# Values estimated by a neural network for materials that may not exist (not simulated directly)

SrGa2O4 in Imma, (001) surface
functional: an ML model of the study of adsorption in HSE06 (starting from r²SCAN's structures)
Ead of H using HSE06: 0.5 eV

HfCoSn in P-62c, (10-10)-oriented surface
functional: ML-RPBE
energy of carbon adsorption with the revised Perdew–Burke–Ernzerhof (RPBE) functional: 1.4 eV

Zn3CdSnBi3Sb4 in P4/mmm, (113) surface
functional: ML-RPBE
RPBE adsorption energy of CH3: 1.0 eV

Zr2RhGe2 in C2/m, (20-1)-oriented surface
functional: ML-RPBE
energy of oxygen adsorption with the revised Perdew–Burke–Ernzerhof (RPBE) functional: -1.2 eV

Y4Cu3Au in Pmm2, (102) surface
functional: ML-RPBE
energy of oxygen adsorption with the revised Perdew–Burke–Ernzerhof (RPBE) functional: -2.6 eV

Cd7Te15Pt in F-43m, (100)-oriented surface
functional: an ML model of the study of adsorption in HSE06+D4 (starting from r²SCAN's structures)
energy of adsorption of sulfur from D4-corrected HSE06: 0.3 eV

Hf2Mn6B in Fm-3m, (111)-oriented surface
functional: ML-RPBE
RPBE adsorption energy of CO: -2.0 eV

Mg2AgGe in P4/mmm, (001)-oriented surface
functional: ML-RPBE
RPBE adsorption energy of H2O: -0.4 eV

Li3InP2 in I-42d, (116)-oriented surface
functional: an ML model of the study of adsorption in HSE06 (starting from r²SCAN's structures)
Ead of S using HSE06: -0.7 eV

Zr3B in R-3m, (0001) surface
functional: an ML model of the study of adsorption in HSE06 (starting from r²SCAN's structures)
Ead of F using HSE06: -2.9 eV

Ga2O3 in I4/m, (001)-oriented surface
functional: ML-RPBE
RPBE adsorption energy of OH: 1.8 eV

Cu2BeSnTe4 in I-4, (100)-oriented surface
functional: an ML model of the study of adsorption in HSE06 (starting from r²SCAN's structures)
E_ads of CO (HSE06): -0.9 eV